Estimated by a model fitted to DFT

Sc5Ge3(10-10)/zinc phosphide (100) by ML-predicted r²SCAN+rVV10 (remark: this method failed a lab check: work of separation) -> W_sep 2.36 J/m^2